README: all listed values are machine-learned estimates of what the stated method would give and should not be cited as calculations or measurements. Some random noise has been added.

Question: For a pair of adjacent defects in zinc-blende InP comprising an interstitial Al atom and an interstitial Hf atom (remark: all defects neutral), what is the defect-defect binding energy in ML-HSE06? Answer: about 0.7 eV.
For a system consisting of interstitial Cl as a nearest neighbour of a single H atom replacing N in wurtzite AlN, the ML-HSE06 pair stabilization energy (energy saved by combining two neutral defects into a neutral complex) is 4.92 eV.
ML-HSE06 | the 1NN complex of Ru at a site normally held by Mo with interstitial Fe in bulk 2H-MoS2 | neutral-pair binding energy | 0.9 eV
Evaluating the pairing energy (isolated neutral defects minus neutral pair, positive if bound) for an extra Na atom between lattice sites in the first coordination shell of In substituting for C in C (Fd-3m) with ML-HSE06 gives 4.4 eV.
The pair stabilization energy (energy saved by combining two neutral defects into a neutral complex) obtained with ML-HSE06 for a defect pair in rhombohedral LaAlO3 with H at an interstitial site next to Sb occupying one O site is about 3.18 eV.
For one Nb atom in an interstitial position next to interstitial Na in α-quartz SiO2 (remark: all defects neutral), the ML-HSE06 defect-defect binding energy is 0.65 eV.
The ML-HSE06 number for the binding energy (separated minus paired, all defects neutral) of a defect pair in bixbyite Sc2O3 with substitutional Cu on the Sc site next to Ti at an interstitial site is 6.7 eV.
The ML-HSE06 association energy (energy released on pairing, with all species neutral) for La occupying one Sn site directly beside a single Ru atom replacing Sn in rutile SnO2 is 0.8 eV.
When the first-neighbour pair formed by Be substituting for Si and a single P atom replacing O in SiO2 (P3221) is treated with ML-HSE06, the binding energy (neutral pair relative to its separate neutral parts, positive if bound) is about 4.68 eV.
For a complex of P on the Sb sublattice and substitutional Si on the Sb site at nearest-neighbour separation in GaSb, we find the ML-HSE06 neutral complex binding energy to be about -0.1 eV.
Estimated neutral complex binding energy for interstitial Mn and a single Pt interstitial on neighbouring sites in rutile TiO2 (ML-HSE06): -0.3 eV.
In the ML-HSE06 description of O substituting for S immediately neighbouring a single Ca atom replacing W in bulk 2H-WS2, the binding energy (energy released when two neutral defects form a neutral pair) is about 0.7 eV.
The predicted pairing energy (isolated neutral defects minus neutral pair, positive if bound) for a defect pair in InGaAs2 with a vacant Ga site next to Ru at a site normally held by In, using ML-HSE06, is about 0.51 eV.
